Estimates, from a fitted model

For each compound: ML-estimated high-frequency dielectric constant; ML-estimated formation enthalpy [eV/atom]; ML-estimated thermal conductivity [W/(m K)]; ML-estimated band gap [electron-volts]
SbP | 23.7, -0.04, 9.2, 0.82
Co$_{0.83}$Rh$_{2.17}$O$_{4}$ | 6.7, -1.1, 8.6, 1.93
SmYO3 | 4.05, -3.9, 2.53, 5.39
Ca2FeSbO6 | 4.38, -2.5, 4.18, 2.28
CdCSeN | 4.49, 0.07, 1.85, 3.21
NaCaF$_{3}$ | 1.89, -3.7, 3.66, 10.81
Tl$_{2}$S$_{3}$ (thallium(III) sulfide) | 7.7, -0.24, 0.74, 1.67
Pb$_{3}$MgSb$_{2}$O$_{9}$ [No. 221] | 5.2, -1.7, 1.95, 3.25
MnBi$_{0.1}$Sb$_{1.9}$S$_{4}$ [No. 166] | 10.2, -0.51, 1.18, 1.15
Ni$_{2}$S$_{5}$Y$_{2}$ | 9.9, -1.5, 2.11, 0.73
PbZr$_{0.78}$Ti$_{0.22}$O$_{3}$ | 5.6, -2.7, 1.32, 3.69
IF (iodine monofluoride) | 4.41, -0.9, 1.21, 2.18
BeAs$_{2}$ | 10.1, -0.25, 22.0, 1.22
Cs2Ta2S6 [Immm] | 6.2, -1.3, 0.82, 1.21
GeP$_{2}$Se$_{6}$ | 7.4, -0.20, 1.60, 1.87
Zn$_{3}$Hg$_{2}$Te$_{2}$S$_{3}$ | 7.7, -0.55, 0.77, 1.21
Zn$_{2}$WO$_{4}$ [No. 15] | 5.3, -1.9, 3.73, 2.05
Cs$_{2}$Dy$_{4}$CoSb$_{2}$S$_{11}$ | 5.9, -1.5, 0.65, 1.44
Li2FeSi0.98Ge0.02O4 | 2.82, -2.5, 3.51, 3.72
Co0.05Fe1.95O3 | 6.7, -1.7, 9.6, 2.13
SrAg$_{2}$GeSe$_{4}$ | 7.3, -0.77, 0.51, 1.38
Ba$_{3}$Ga$_{2}$Ru$_{2}$O$_{10}$ | 5.1, -2.3, 2.29, 1.01
Cd$_{3}$HgCl$_{8}$ | 3.30, -1.2, 0.89, 4.98
SrFe$_{2}$B$_{2}$O$_{7}$ | 3.75, -2.4, 5.2, 2.25